Surrogate-model predictions

1. tetragonal SrTiO3 [I4/mcm], Sn on Ti's site next to a vacancy of Ti: ML-estimated HSE06 binding energy (positive if they attract) (Fermi level at the host's own trapped hole's level) 0.02 eV
2. zinc-blende ZnS [F-43m], missing S atom next to a Mn interstitial: ML-estimated HSE06 fixed-charge binding energy for v_S(+2) + Mn_i(+2) → v_S–Mn_i(+4) -1.11 eV
3. bixbyite In2O3, first-neighbour pair formed by substitutional Ag on the In site and Ga on the In sublattice: ML-predicted HSE06 binding energy (positive if they attract) (Fermi level at the host's own trapped hole's level) 0.15 eV
4. diamond cubic Si, single Ni interstitial next to the O_i defect: surrogate HSE06 binding energy (positive if they attract) (Fermi level at the conduction band's bottom) 0.36 eV
5. 2H-WSe2, nearest-neighbor pair of a C_W substitution and aluminum on the tungsten site: ML-predicted HSE06 complex binding energy, Al_W(0) + C_W(0) → Al_W–C_W(0) 0.66 eV
6. cubic GaP, Ag on Ga's site next to F on P's site: ML-predicted HSE06 energy gain upon Ag_Ga(-1) + F_P(+2) → Ag_Ga–F_P(+1) 1.79 eV
7. fluorite CaF2, Mn on Ca's site next to interstitial F: surrogate HSE06 binding energy of the pair in charge state +2 0.32 eV
8. hafnon, HfSiO4, Y_Si-V_Si complex: estimated HSE06 energy gain upon Y_Si(-1) + v_Si(0) → Y_Si–v_Si(-1) 1.15 eV
9. zinc-blende GaAs, substitutional gallium on the arsenic sublattice beside aluminum in place of one gallium atom: ML-HSE06 binding energy (positive if they attract) (Al_Ga(0) + Ga_As(0) → Al_Ga–Ga_As(0)) 0.23 eV
10. diamond-cubic Ge [Fd-3m], C_i-Cr_i pair: surrogate HSE06 binding energy (positive if they attract) (Fermi level at the conduction band's bottom) 1.78 eV
11. 3C-SiC [F-43m], B on C's site next to S on C's site: ML-HSE06 binding energy for B_C(-1) + S_C(+2) → B_C–S_C(+1) 0.95 eV
12. sapphire (Al2O3), single C atom replacing O next to the Al monovacancy: surrogate HSE06 binding energy (positive if they attract) (C_O(-2) + v_Al(-3) → C_O–v_Al(-5)) -1.54 eV
13. InGaZnO4 [P2/m], Li on the Zn site next to Ta at a Zn site, an ordered alloy: ML-HSE06 binding energy (Fermi level at the conduction band's bottom) 0.65 eV
14. orthorhombic Si2N2O, single F atom replacing N adjacent to Y occupying one Si site: surrogate HSE06 binding energy evaluated at the valence band's top 1.2 eV
15. ZnTe [F-43m], Ta on Zn's site next to interstitial Li: ML-predicted HSE06 binding energy at E_F = mid-gap -0.22 eV
16. 2H-WS2, nearest-neighbour pair of an interstitial Cr atom and Y substituting for W: surrogate HSE06 binding energy (positive if they attract) (Y_W(-1) + Cr_i(+1) → Y_W–Cr_i(0)) 1.86 eV